Surrogate-model predictions

At the ML-predicted r2SCAN+rVV10 level, Mg (0001) on a RuB2 (210) (ruthenium diboride type) substrate (remark: this method has passed no lab check, and failed one on pairs that react) shows an ideal work of separation of 2.52 J/m².

According to ML-predicted r2SCAN+rVV10, P4/nmm SnO(001) on I4/mmm Bi2O2Se(101) has an ideal work of separation of 0.33 J/m².

At the ML-predicted r2SCAN+rVV10 level, TiSi2 (111) [Fddd] deposited on Nb (111) shows an ideal work of separation of 4.22 J/m².

At the ML-predicted r2SCAN+rVV10 level, CoSn (0001) deposited on HfTe2 (0001) shows an ideal work of separation of 0.87 J/m².

According to ML-predicted r2SCAN+rVV10, ScAl3 (111) deposited on Co2MnGe (110) has an ideal work of separation of 3.45 J/m².

According to ML-predicted r2SCAN+rVV10, Cr (110) on a MgWO4 (010) (wolframite type) substrate (remark: this method failed a lab check: a work of adhesion's change between two substrates) has an ideal work of separation of 1.47 J/m².

At the ML-predicted r2SCAN+rVV10 level, Fe3O4 (100) deposited on Be (0001) shows an ideal work of separation of 1.59 J/m².

At the ML-predicted r2SCAN+rVV10 level, Ba3P4 (110) deposited on SnF3 (100) shows an ideal work of separation of 0.97 J/m².

At the ML-predicted r2SCAN+rVV10 level, ZrGe2 (001) deposited on LuS (100) shows an ideal work of separation of 1.78 J/m².

At the ML-predicted r2SCAN+rVV10 level, P42/n Zr3Si(100) on Pm-3m HoHg(110) shows an ideal work of separation of 2.67 J/m².

At the ML-predicted r2SCAN+rVV10 level, CoAl (111) deposited on AgAlSe2 (101) (remark: this method failed a lab check: work of separation) shows an ideal work of separation of 2.08 J/m².

According to ML-predicted r2SCAN+rVV10, Cu3Au(111) on KCl(110) (rock salt structure) (remark: this method failed a lab check: a work of adhesion's change between two substrates) has an ideal work of separation of 0.47 J/m².

According to ML-predicted r2SCAN+rVV10, Cmcm BaZnOS(010) on Pnma Sb2Se3(100) has an ideal work of separation of 0.33 J/m².

According to ML-predicted r2SCAN+rVV10, NiSb2 (010) deposited on GdTaO4 (010) (remark: this method failed a lab check: work of separation) has an ideal work of separation of 0.34 J/m².

According to ML-predicted r2SCAN+rVV10, Fm-3m RbI(110) on R-3c Ga2O3(01-12) has an ideal work of separation of 0.44 J/m².

At the ML-predicted r2SCAN+rVV10 level, NbGa3 (112) deposited on Ni2B (101) shows an ideal work of separation of 3.66 J/m².